Estimated by a model fitted to DFT

Task: estimate the surrogate HSE06 result for the first-neighbour pair formed by Y substituting for Hf and substitutional Hf on the O site in polar orthorhombic HfO2 (remark: shallow levels aren't counted).
Answer: transition level for -1/-2 relative to the VBM 4.98 eV

Q: What does ML-estimated HSE06 give for the B_Al-P_Al pair in wurtzite AlN (remark: shallow levels aren't counted)?
A: The transition level above valence band (+2/0) is 3.73 eV.

Q: What does surrogate HSE06 give for the B_Si-V_Si pair in beta-Si3N4 in P63/m (remark: shallow levels aren't counted)?
A: The +1/0 level, VBM-referenced is 0.4 eV.

Q: What does ML-predicted HSE06 give for B on In's site next to Hf on In's site in bixbyite In2O3 in Ia-3 (remark: shallow levels aren't counted)?
A: The +2/+1 thermodynamic level (from VBM) is 0.41 eV.

Q: What does ML-HSE06 give for the Mg_B-Sc_B pair in BN in F-43m (remark: shallow levels aren't counted)?
A: The transition level for +1/0 relative to the VBM is 0.45 eV.

Task: estimate the ML-DFT-HSE06 result for Si-site Sn paired with Si-site vanadium in zinc-blende SiGe (an ordered alloy) (remark: shallow levels aren't counted).
Answer: (1+/0) defect level above the top of the valence band 0.16 eV

Task: estimate the surrogate HSE06 result for the O monovacancy and Nb on the Si sublattice on neighbouring sites in alpha-quartz SiO2 (remark: shallow levels aren't counted).
Answer: +1/0 ionization level above the VBM 4.33 eV

Task: estimate the surrogate HSE06 result for a complex of an extra, interstitial Co atom and a Ga interstitial in wurtzite GaN (remark: shallow levels aren't counted).
Answer: ε(+4/+2) − E_V 1.4 eV

Q: What does estimated HSE06 give for Al on Zr's site next to In on Hf's site in Hf0.5Zr0.5O2 in hafnia's polar orthorhombic form, with Hf and Zr in alternate (001) planes (remark: shallow levels aren't counted)?
A: The +1/0 level relative to the VBM is 0.54 eV.